* Ta3MnFe8 intermetallic (P3m1), (10-12) surface: an ML model of the study of adsorption in HSE06 (starting from r2SCAN's structures) H2O adsorption energy (HSE06) -0.90 eV
* (Ac,Bi)O_x-inserted amorphous SiO2/HfO2 (inserted cations: 75% Ac, 25% Bi): ML-r2SCAN (remark: a learned potential made the glass; this method failed a lab check; the HfO2 is largely crystalline) threshold voltage shift -0.742 V
* iridium (Fm-3m), dilute solid solution of germanium: ML-r2SCAN ΔH_sol (elemental solute reference) 0.46 eV
* YPdSi (F-43m), (100) surface: ML-r2SCAN workfunction 3.72 eV
* ordered Cs3In0.5Ga0.5Sb2 (P21/m), (101) surface: ML-r2SCAN valence band maximum below the vacuum level 2.48 eV
* lanthanum cobalt nitride (La4CoN) (C2/m): ML-r2SCAN electron-phonon resistivity at 300 K 97 uOhm cm
* 1L-WSe2 in contact with NbC(100): ML-r2SCAN+rVV10 unrelaxed interfacial cleavage energy 0.57 J/m^2
* V on 4H-SiC(0001): ML-r2SCAN specific interfacial energy 0.77 J/m^2
* Sc3Mn3Fe7Si6B3 (I-4m2), (101) surface: ML-RPBE DFT (RPBE) adsorption energy for O* -1.65 eV
* (Be,B)O_x-inserted amorphous SiO2/HfO2 (inserted cations: 75% Be, 25% B): ML-r2SCAN (remark: a learned potential made the glass; this method failed a lab check; the HfO2 is largely crystalline) threshold voltage shift 0.077 V
* RbBa4Sr3Bi3Te3 (R3), (11-20) surface: ML-r2SCAN+rVV10 surface energy γ 0.61 J/m^2
* Th3STe2 (C2/m), (110) surface: ML-r2SCAN+rVV10 workfunction 3.17 eV
* BaxCa1−xHfO3 (x = 0.5)/La0.5Bi0.5In0.5Lu0.5O3 heterojunction on Sr0.5Pb0.5SnO3(001): an ML model of a dielectric-dependent hybrid with spin–orbit coupling (remark: this method failed a lab check) VBO (first layer − the second layer) -1.30 eV
* potassium sodium bismuth iodide (KNa2BiI6) (C2), at 300 kelvin: ML-r2SCAN+rVV10 isotopically pure κ_ph 0.37 W/(m K)
* C6H12CaO14P2 (P-1): ML-r2SCAN+rVV10 E_f -1.28 eV per atom
* Fm-3m LaSb(100) on Cmcm NiB(010), fit 3: ML-r2SCAN+rVV10 (remark: this method failed a lab check) work of separation W_sep 1.58 J/m^2
* ordered HfSn0.5Ge1.5Te6 (Cmc21): ML-r2SCAN+rVV10 electron effective mass m* 0.44 m₀
* sulphur monoxide (C2221), Sb(O) center, in the growth regime where the defect forms most readily: ML-r2SCAN with HSE06 band edges (remark: further charges may be stable) formation energy with the Fermi level at midgap 3.58 eV
* ordered Mg0.5Hg0.5Te (I-42d): ML-r2SCAN and r2SCAN+rVV10 static dielectric constant 12.6
* strontium zirconium palladium antimonide (Sr2ZrPd3Sb4) (P-4m2): ML-r2SCAN bare plasma frequency ω_pl 3.21 eV
* a-Ti0.8P0.2S2.1/SiGe gate stack: ML-r2SCAN with hybrid band edges (remark: a learned potential made the glass; this method failed a lab check) electron tunneling barrier 0.88 eV
* amorphous Hf43Al37La20 oxide: ML-r2SCAN+rVV10 (remark: a learned potential made the glass) Young's modulus E 126 GPa
* vanadium oxyphosphate (P4/n), Ni(V) center: ML-r2SCAN+rVV10 with HSE06 band edges (remark: further charges may be stable) acceptor level (0/−) above E_v 1.36 eV
* MoSi2As4 (P63/mmc), (10-12) surface: ML-r2SCAN surface energy γ 0.90 J/m^2
* bilayer MgAl2Te4: ML-r2SCAN+rVV10 (remark: this method failed a lab check) ideal work of separation 0.226 J/m^2
* Mg2Ni (I4/mcm): ML-r2SCAN electron-phonon resistivity at 300 K 9.8 uOhm cm
* barium thorium zirconium oxide (Ba2ThZrO6) (P21/c): ML-r2SCANh optical dielectric constant 4.10
* amorphous Ge10Sb30Se60 (at.%): ML-r2SCAN+rVV10 (remark: a learned potential made the glass) density 4.94 g cm⁻³
* amorphous 37.4La2O3·25.2Al2O3·37.4SiO2: ML-r2SCAN (remark: a learned potential made the glass) ΔE_f -3.40 eV per atom
* PdPt2Cu intermetallic (Cmmm), (131) surface: ML-r2SCAN workfunction 5.31 eV
* potassium manganese selenide (K2MnSe2) (Ibam): ML-r2SCAN+rVV10 and HSE06 static dielectric constant 6.8
* SrLaAuSe3 (Cmcm): ML-r2SCAN+rVV10 electron effective mass m* 0.45 m₀